Predictions of a model fitted to DFT for real and hypothetical materials (not first-principles results).

At the ML-r2SCAN level, the (001) surface of Ta4Mo3Os (Pmmm) shows a r2SCAN E$_{ad}$(H$_{2}$O) of -0.81 eV.
According to ML-RPBE, the Co4 Ge1 Ta1 (010) surface (C2/c, No. 15) has an E$_{ad}$ of C using RPBE of 1.59 eV.
At the ML-RPBE level, the (101) surface of MgBe3 (P-4m2) shows an E$_{ad}$ of N using RPBE of -1.46 eV.
At the ML-RPBE level, the (100) facet of silver oxide Ag$_{3}$O (P2$_{1}$/m, No. 11) shows an E$_{ad}$ of O using RPBE of 2.71 eV.
At the ML-r2SCAN level, the (11-20) surface of Zn6GaAl12 (R-3) shows a hydrogen adsorption energy calculated with the r²SCAN functional of -0.01 eV.
According to ML-RPBE, the (001) surface of TiMn2Si6 (C222) has an E$_{ad}$ of H using RPBE of -0.11 eV.
According to ML-r2SCAN, the (010) facet of Sc-Zr-Rh compound ScZr$_{2}$Rh (Cmcm, No. 63) has a r2SCAN E$_{ad}$(NH$_{3}$) of -1.13 eV.
At the ML model of the study of adsorption in HSE06 (starting from r2SCAN's structures) level, the (010) facet of barium copper nickel oxide BaCu$_{2}$NiO$_{4}$ (Pmc2$_{1}$, No. 26) shows an energy of adsorption of CO from the Heyd–Scuseria–Ernzerhof (HSE06) functional of -0.71 eV.
According to an ML model of the study of adsorption in HSE06+D4 (starting from r2SCAN's structures), the (10-1) facet of Sc-Ga-Pd-Rh compound Sc$_{9}$Ga$_{9}$PdRh$_{2}$ (P2/m, No. 10) has an O* adsorption energy ΔE$_{ads}$ (hybrid DFT, HSE06+D4) of -2.64 eV.
According to ML-BEEF-vdW, on RPBE's structures, the (001) facet of strontium germanide Sr$_{3}$Ge$_{4}$ (Immm, No. 71) has a N adsorption energy (BEEF-vdW) of 0.27 eV.
At the ML model of the study of adsorption in HSE06+D4 (starting from r2SCAN's structures) level, the (110) surface of La2Ti2O7 (Fd-3m) shows a H* adsorption energy ΔE$_{ads}$ (hybrid DFT, HSE06+D4) of -0.16 eV.
At the ML-RPBE level, the (010) surface of La2YAgS5 (Cmc21) shows an E$_{ad}$ of H using RPBE of 0.59 eV.
At the ML-r2SCAN level, the (01-3) surface of CsAlAs2S5 (P1) shows a nitrogen adsorption energy calculated with the r²SCAN functional of 1.49 eV.
According to ML-RPBE, the (131) facet of Ni-Mn compound Ni$_{2}$Mn (Cmcm, No. 63) has an E$_{ad}$ of H using RPBE of -0.53 eV.
According to an ML model of the study of adsorption in HSE06 (starting from r2SCAN's structures), the (051) facet of K-Zn-Bi compound K$_{4}$ZnBi$_{2}$ (C222$_{1}$, No. 20) has an energy of adsorption of OH from the Heyd–Scuseria–Ernzerhof (HSE06) functional of -0.46 eV.
According to an ML model of the study of adsorption in HSE06+D4 (starting from r2SCAN's structures), the (301) facet of Mg-Rh-Bi compound MgRh$_{2}$Bi (I4/mmm, No. 139) has a S* adsorption energy ΔE$_{ads}$ (hybrid DFT, HSE06+D4) of -1.65 eV.
At the ML-r2SCAN level, the Cr4 Sb1 Te7 (0001) surface (P3m1, No. 156) shows a r2SCAN E$_{ad}$(OH) of 0.61 eV.
According to ML-r2SCAN, the (100) facet of aluminum indium oxide AlInO$_{3}$ (Pnma, No. 62) has a hydrogen adsorption energy calculated with the r²SCAN functional of 0.04 eV.
At the ML-r2SCAN level, the Al4 Mn8 Ni1 Sn3 Zr2 (20-21) surface (P-6m2, No. 187) shows a r2SCAN E$_{ad}$(H$_{2}$O) of -0.89 eV.
According to ML-RPBE, the (123) surface of Zn3Ag3In8 (Immm) has a RPBE-calculated adsorption energy E$_{ads}$ for OH of 0.04 eV.
According to an ML model of the study of adsorption in HSE06+D4 (starting from r2SCAN's structures), the (100) facet of NiAl (nickel monoaluminide) (P2$_{1}$3, No. 198) has an O* adsorption energy ΔE$_{ads}$ (hybrid DFT, HSE06+D4) of -0.71 eV.
According to an ML model of the study of adsorption in HSE06 (starting from r2SCAN's structures), the (0001) facet of Sr-Mn-Ir compound Sr$_{2}$MnIr$_{3}$ (R-3m, No. 166) has an energy of fluorine adsorption with the Heyd–Scuseria–Ernzerhof (HSE06) functional of -1.81 eV.
At the ML-RPBE level, the (0001) facet of yttrium ruthenium antimonide Y$_{3}$RuSb$_{4}$ (R3m, No. 160) shows an E$_{ad}$ of H using RPBE of -0.26 eV.
According to ML-RPBE, the (103) surface of Nb5W4Fe (P4/mmm) has a RPBE-calculated adsorption energy E$_{ads}$ for CO of -2.20 eV.